Formula	Symmetry	System	Theory	Result
AlTa3O9	P21/m	(10-2) surface	an ML model of the study of adsorption in HSE06+D4 (starting from r2SCAN's structures)	energy change on fluorine adsorption using the HSE06 hybrid functional with Grimme's D4 dispersion 1.1 eV
Al6FeN4O4(010)	Pmmn, #59	-	ML-RPBE	E_ads of CO (RPBE) -0.8 eV
Ti28Au12Ge2Zr21	P-3	(0001) surface	an ML model of the study of adsorption in HSE06+D4 (starting from r2SCAN's structures)	energy change on hydrogen adsorption using the HSE06 hybrid functional with Grimme's D4 dispersion -1.4 eV
CuPt4Sn(131)	C2/m, #12	-	ML-r²SCAN	ΔE_OH* (r2SCAN) 0.4 eV
AgCrO8W2(010)	Cmmm, #65	-	ML-RPBE	RPBE adsorption energy of N 2.0 eV
AsCo4Sc3(001)	I4/mmm, #139	-	ML-RPBE	E_ads of OH (RPBE) -1.5 eV
CSiZr2(0001)	P63/mmc, #194	-	ML-RPBE	RPBE adsorption energy of H -1.3 eV
TiNbSc	P63/mmc	(10-10) surface	an ML model of the study of adsorption in HSE06 (starting from r2SCAN's structures)	energy of oxygen adsorption with the Heyd–Scuseria–Ernzerhof (HSE06) functional -3.5 eV
NbMnCoIr	Pmmm	(111) surface	ML-RPBE	RPBE adsorption energy of O -1.3 eV
LaMg3Pd	P21/m	(100) surface	ML-RPBE	RPBE adsorption energy of S -2.7 eV
ScHf4N5	I4/m	(110) surface	an ML model of the study of adsorption in HSE06+D4 (starting from r2SCAN's structures)	CO adsorption energy (HSE06+D4) -1.4 eV
Cu2O7PdTc(01-12)	P3121, #152	-	ML-r²SCAN	ΔE_CO* (r2SCAN) -1.0 eV
CrIrPt2(10-11)	P63/mmc, #194	-	ML-r²SCAN	E_ads(F) from r2SCAN -0.9 eV
AlCsN5Si2W(001)	P1, #1	-	an ML model of the study of adsorption in HSE06 (starting from r2SCAN's structures)	adsorption energy E_ads of CH3 calculated with the HSE06 hybrid functional 1.0 eV
Co2Mn4Pb2Si3Ta4(11-20)	R3m, #160	-	ML-RPBE	E_ads of CH3 (RPBE) 0.1 eV
Al3C5ScZr2(0001)	P63/mmc, #194	-	ML-r²SCAN	E_ads(H) from r2SCAN -0.9 eV